Estimated by a model fitted to DFT

{"compound": "Pm-3m NdHg (111) on a P2_1/c Ag2SiS3 (001) substrate", "method": "ML-estimated r2SCAN+rVV10", "remark": "this method failed a lab check: work of separation", "work per unit area to separate the interface into two free surfaces [J/m^2]": 1.92}
{"compound": "C2/c Ba2ZnO3 (001) on a Fm-3m AgBr (100) substrate", "method": "ML-estimated r2SCAN+rVV10", "work per unit area to separate the interface into two free surfaces [J/m^2]": 0.89}
{"compound": "Pm-3m YZn (111) on a P6/mmm ScB2 (10-11) substrate", "method": "ML-estimated r2SCAN+rVV10", "work per unit area to separate the interface into two free surfaces [J/m^2]": 2.86}
{"compound": "Fm-3m PbF2 (110) on a F-43m SiC (100) substrate", "method": "ML-estimated r2SCAN+rVV10", "work per unit area to separate the interface into two free surfaces [J/m^2]": 1.4}
{"compound": "Pna21 CdP2(100) on R-3 BaSnF6(10-10)", "method": "ML-estimated r2SCAN+rVV10", "work per unit area to separate the interface into two free surfaces [J/m^2]": 0.32}
{"compound": "Pm-3m ZrRh3 (111) on an Imm2 Cu2SnTe3 (121) substrate", "method": "ML-estimated r2SCAN+rVV10", "work per unit area to separate the interface into two free surfaces [J/m^2]": 2.67}
{"compound": "Pnma Ni3B (001) on a Cmcm YGe (001) substrate", "method": "ML-estimated r2SCAN+rVV10", "work per unit area to separate the interface into two free surfaces [J/m^2]": 3.46}
{"compound": "P4132 Nb3Al2C(110) on P63/mmc AuSn(10-11)", "method": "ML-estimated r2SCAN+rVV10", "work per unit area to separate the interface into two free surfaces [J/m^2]": 2.74}
{"compound": "Pm-3m YMg (100) on a Fm-3m ZrB12 (100) substrate", "method": "ML-estimated r2SCAN+rVV10", "work per unit area to separate the interface into two free surfaces [J/m^2]": 3.89}
{"compound": "Ba(110) on Ga-ended Ti2GaC(0001) (211 MAX structure)", "method": "ML-estimated r2SCAN+rVV10", "remark": "this method has passed no lab check, and failed one on pairs that react", "reversible work per unit area to separate the interface into two free surfaces [J/m^2]": 1.87}
{"compound": "R-3m RbLuSe2 (10-14) on a Pnma Rb2ZnCl4 (010) substrate", "method": "ML-estimated r2SCAN+rVV10", "work per unit area to separate the interface into two free surfaces [J/m^2]": 0.42}
{"compound": "Fm-3m Fe3Si(110) on Cmcm Sr2Ta2O7(010)", "method": "ML-estimated r2SCAN+rVV10", "remark": "this method failed a lab check: work of separation", "work per unit area to separate the interface into two free surfaces [J/m^2]": 1.46}
{"compound": "I4_1/amd Sn (101) on a Fm-3m Co2MnAl (111) substrate", "method": "ML-estimated r2SCAN+rVV10", "work per unit area to separate the interface into two free surfaces [J/m^2]": 3.09}
{"compound": "Fm-3m Au(100) on P4/mmm BaNb7O9(001)", "method": "ML-estimated r2SCAN+rVV10", "work per unit area to separate the interface into two free surfaces [J/m^2]": 1.42}
{"compound": "Fm-3m PrH2 (111) on a C2/m Ti8Se3 (001) substrate", "method": "ML-estimated r2SCAN+rVV10", "work per unit area to separate the interface into two free surfaces [J/m^2]": 1.83}
{"compound": "Rh (111)/orthorhombic perovskite-structured CaSnO3 (001)", "method": "ML-estimated r2SCAN+rVV10", "remark": "this method failed a lab check: a work of adhesion's change between two substrates", "reversible work per unit area to separate the interface into two free surfaces [J/m^2]": 1.97}